{"formula": "La3Fe2O10", "sg": "C2/m", "xc": "ML-r2SCAN+U", "log-log slope of magnetic moment versus volume": 0.3}
{"formula": "Ge3CrS6", "sg": "R-3", "xc": "ML-r2SCAN", "log-log slope of magnetic moment versus volume": 0.2}
{"formula": "tetragonal La2Y6Ti4Zn3Ir", "sg": "No. 99", "xc": "ML-r2SCAN", "log-log slope of magnetic moment versus volume": 2.5}
{"formula": "Ni4AlTaO8", "sg": "Cmmm", "xc": "ML-r2SCAN+U", "log-log slope of magnetic moment versus volume": 0.1}
{"formula": "orthorhombic CoAsGe", "sg": "No. 20", "xc": "ML-r2SCAN", "log-log slope of magnetic moment versus volume": 5.6}
{"formula": "trigonal TiAl2OsRu2", "sg": "No. 157", "xc": "ML-r2SCAN", "log-log slope of magnetic moment versus volume": 5.4}
{"formula": "hexagonal Ce2MnAlPt2", "sg": "No. 187", "xc": "ML-r2SCAN", "log-log slope of magnetic moment versus volume": 0.5}
{"formula": "triclinic Cr4O3F9", "sg": "No. 1", "xc": "ML-r2SCAN+U", "log-log slope of magnetic moment versus volume": 0.1}
{"formula": "VCoIr4Ga2", "sg": "P4/mmm", "xc": "ML-r2SCAN", "log-log slope of magnetic moment versus volume": 0.6}
{"formula": "triclinic Ca4Co9O17", "sg": "No. 1", "xc": "ML-r2SCAN+U", "log-log slope of magnetic moment versus volume": 0.4}
{"formula": "hexagonal MgMn3Te3As4", "sg": "No. 187", "xc": "ML-r2SCAN", "log-log slope of magnetic moment versus volume": 0.6}
{"formula": "rhombohedral Y4MgRu2Zn", "sg": "No. 166", "xc": "ML-r2SCAN", "log-log slope of magnetic moment versus volume": 3.6}
{"formula": "triclinic Co3HF12", "sg": "No. 2", "xc": "ML-r2SCAN", "log-log slope of magnetic moment versus volume": 0.0}
{"formula": "orthorhombic Mn2CrCoP6Ir2", "sg": "No. 31", "xc": "ML-r2SCAN", "log-log slope of magnetic moment versus volume": 2.0}
{"formula": "CuMnPt2O6", "sg": "Cmmm", "xc": "ML-r2SCAN+U", "log-log slope of magnetic moment versus volume": 0.1}
{"formula": "monoclinic Mn2Pd3Si", "sg": "No. 12", "xc": "ML-r2SCAN", "log-log slope of magnetic moment versus volume": 0.4}
{"formula": "CaLaTb2Fe", "sg": "P4/mmm", "xc": "ML-r2SCAN", "remark": "4f moments left out", "log-log slope of magnetic moment versus volume": 3.2}
{"formula": "orthorhombic Cu3GeF8", "sg": "No. 21", "xc": "ML-r2SCAN", "log-log slope of magnetic moment versus volume": 0.0}
{"formula": "V2Be3Si", "sg": "P3m1", "xc": "ML-r2SCAN", "log-log slope of magnetic moment versus volume": 7.3}
{"formula": "V2CoLa3", "sg": "Pmm2", "xc": "ML-r2SCAN", "log-log slope of magnetic moment versus volume": 2.0}
{"formula": "rhombohedral In2Mn3Ni", "sg": "No. 166", "xc": "ML-r2SCAN", "log-log slope of magnetic moment versus volume": 0.7}
{"formula": "monoclinic Fe2Th4Ir3", "sg": "No. 12", "xc": "ML-r2SCAN", "log-log slope of magnetic moment versus volume": 1.4}
{"formula": "tetragonal Ca2AlB6IrPt15", "sg": "No. 123", "xc": "ML-r2SCAN", "log-log slope of magnetic moment versus volume": 3.3}
{"formula": "EuFe2SiC", "sg": "Cmcm", "xc": "ML-r2SCAN", "log-log slope of magnetic moment versus volume": 0.4}